Learned estimates of DFT results for materials that may not exist:

- Li2Pt(IO3)6 (P3): ML-DFT-r2SCAN average energy of the polar longitudinal-optic modes 51.9 meV
- Ag<sub>3</sub>SrNi<sub>2</sub>F<sub>9</sub> (No. 159): ML-r²SCAN+U energy separation to the next conduction band of the same spin 1.52 eV
- MnAg<sub>4</sub>Zn (No. 51): ML-DFT-r2SCAN figure of merit ρ<sub>0λ</sub> 14.1 ×10⁻¹⁶ Ω m²
- UBr4La (I4/m): ML-r²SCAN+rVV10 shifted to the HSE06 gap Abbe coefficient 8.9
- Ba2Mg4TlSn2Sb (P3m1): ML-r²SCAN+rVV10 and r²SCAN maximum longitudinal piezoelectric coefficient d<sub>33</sub>* 1.4 pC/N
- anti-Th3P4-type Y<sub>4</sub>Sb<sub>3</sub>: ML-r²SCAN+rVV10 lowest volume plasmon energy E<sub>p</sub> 15.1 eV
- GeS (No. 70): ML-r²SCAN+rVV10 hole mass parallel to the c-axis 0.39 m_0
- CaErCu<sub>4</sub>Si<sub>4</sub> (No. 123): ML-DFT-r2SCAN V/N 15.7 Å3/atom
- Y2Rh4SnGe3 (P4/mbm): ML-DFT-r2SCAN second-order elastic constant C<sub>12</sub> 115 GPa
- MgV3O12 (R3c): ML-DFT-r2SCAN Debye temperature from the mean lattice vibrational frequency 750 K
- monoclinic AgO, evaluated at temperature T = 300 K: ML-DFT-r2SCAN upper cut-off frequency enclosing 50% of the integrated spectral thermal conductivity κ(ω) 66.6 cm-1
- MgZn2F6 (P42/mnm), at 300 K: ML-r²SCAN+U Wigner coherence term as a percentage of total κ<sub>L</sub> 8.7
- YbZrNi3Mo7W24 (Fm-3m): ML-DFT-r2SCAN localized surface plasmon resonance quality factor −ε<sub>1</sub>/ε<sub>2</sub> at 633 nm 0.03
- ScNi2NbO6 (P1): ML-r²SCAN+U maximum integrated spin magnetization within an atomic sphere 1.69 Bohr magnetons
- CsInTe<sub>2</sub> (No. 140), evaluated at temperature T = 300 K: ML-r²SCAN+rVV10 median velocity of the phonons responsible for heat conduction 1.35 km/s
- Os(0001) coating on Ti-terminated Ti<sub>3</sub>AlC<sub>2</sub>(0001): ML-r²SCAN+rVV10 (remark: this method failed a lab check) work of adhesion W<sub>ad</sub> (at most 2γ_metal) 5.7 J/m^2